Crystal; Symmetry; Method; r2SCAN gap without SOC [eV]
CsGeI2Br; No. 8; ML-r2SCAN; 0.72
Rh3YS6; No. 12; ML-r2SCAN; 0.85
B12H13O9Tl; No. 2; ML-r2SCAN; 4.65
Nb2Ba4O9; No. 165; ML-r2SCAN; 3.96
Cr2(BrO3)(PO4); P21/c; ML-r2SCAN; 1.21
BeBa4H10; No. 166; ML-r2SCAN; 2.78
RbGe8H19N15O12; No. 33; ML-r2SCAN; 3.17
BeNaCsCl4; No. 11; ML-r2SCAN; 6.23
HfGeAl2O6; No. 148; ML-r2SCAN; 3.82
LiSc5S8; I-4; ML-r2SCAN; 1.81
TiLi2Rb2S4; No. 132; ML-r2SCAN; 2.61
UThK2Se6; No. 225; ML-r2SCAN; 0.52
NaIrF4; C2/m; ML-r2SCAN; 2.02
CsAuN2O6; I4/m; ML-r2SCAN; 2.56
Cs3Y2SbH6; C2/m; ML-r2SCAN; 1.28
Cs(H2Se)(SeH); P-1; ML-r2SCAN; 3.26